Predictions of a model fitted to DFT for materials that may not exist (not simulated directly):

compound	symmetry	case	theory	E_f (close antisite pair) [eV]
Y2Ga2Ge	C2/m, No. 12	Ga–Y exchange defect, charge: 0	ML-r²SCAN	3.5